Formula; Symmetry; System; Functional; Remark; Result
tungsten(110) on wolframite-structured indium tantalate (−111); -; -; ML-r2SCAN+rVV10 with HSE06 band edges; -; electron barrier 1.62 eV
KTmMo2O8; C2/c, monoclinic; -; ML-r2SCAN; -; static dielectric constant 12.3
In0.0625Al0.9375As0.0625P0.9375/Al0.25Ga0.75P on GaAs(001); -; -; ML-HSE06 + SOC; this method failed a lab check; electron barrier from the first layer into the second 0.21 eV
NdIrGe3; I4mm, tetragonal; -; ML-r2SCAN, quasi-harmonic to first order; -; mean linear thermal expansion at 300 K by r2SCAN 10.4 10⁻⁶/K
Mg2ZnO3; P-3m1, trigonal; N_O; ML-r2SCAN with HSE06 band edges; further charges may be stable; transition level above valence band (0/-1) 2.00 eV
Hf3Ag2Zn2V4; Cm; (100) surface; ML-r2SCAN; -; work function 3.97 eV
MgHgZn2S4; I-42m; (103) surface; ML-r2SCAN; -; surface energy 0.56 J/m2
K2PrAsS4; P-1; -; ML-HSE06; 4f levels left out; estimated band gap 2.68 eV
titanium dioxide (101) [I41/amd]/InGa3N4(010) [wurtzite (11-20)] stack; -; -; ML-r2SCAN+rVV10; this method failed a lab check; work of separation 1.26 J/m²
Cd2Fe3V(PO4)6; R3, rhombohedral; -; ML-r2SCAN+U; -; hole mass 4.4 m_e
CrOF; Cmcm, orthorhombic; -; ML-r2SCAN+U+rVV10; without LO-TO splitting; highest zone-center phonon 679 cm-1
VTc(110)/aluminum arsenide (110) stack; -; -; ML-r2SCAN+rVV10; this method failed a lab check; work of separation 2.82 J/m²
Pd(111) on PdSi(111) (MnP structure); -; -; ML-r2SCAN+rVV10; this method failed a lab check; work of separation 3.79 J/m²
a-AlCN (atomic ratio Al:C:N = 42:42:16, mass density 2.682 g cm⁻³); -; -; ML-r2SCAN+rVV10; a learned potential made the glass; formation energy -0.17 eV/atom
LiCuZnSiF4(010) slab; Pc, monoclinic; -; ML-r2SCAN; -; ionization potential 4.89 eV
LiY3PWO10; Pnma; (001) surface, from the bulk band edges; ML-r2SCAN; -; ionization potential 3.37 eV